Calculated results with some random noise added

Calculations on interstitial O next to interstitial O in zinc-blende SiGe [F-43m] (an ordered alloy) with approximate HSE yield an E_bind (positive means attraction) for neutral defects of 0.03 eV. Calculations on substitutional gallium on the silicon site complexed with substitutional beryllium on the silicon site (GaSi–BeSi) in 4H-SiC with approximate HSE (remark: Be_Si–Ga_Si(+1) may not be converged; at or just beyond a band edge in HSE06) yield a trap level Et − Ev (0/+) of 0.1 eV. With approximate HSE, we obtain for a tungsten vacancy complexed with substitutional oxygen on the sulfur site (VW–OS) in 2H-WS2 an E_bind (positive means attraction) for O_S× + V_W× -> (O_S–V_W)× of 0.6 eV. With approximate r²SCAN, we obtain for migration of the nickel interstitial in zircon-type HfSiO4 (q = 0) a migration energy (Em) parallel to [0 0 1] of 0.68 eV.